Estimated by a model fitted to DFT

ML-predicted r²SCAN+rVV10 predicts that the CoSi(100)/TaB(111) interface has a work of interfacial separation of 4.13 J/m².
ML-predicted r²SCAN+rVV10 gives the interface between Ti(0001) and Co-terminated CoSi(111) (FeSi type) (remark: this method has passed no lab check, and failed one on pairs that react) a work of separation (WoS) of 4.57 J/m².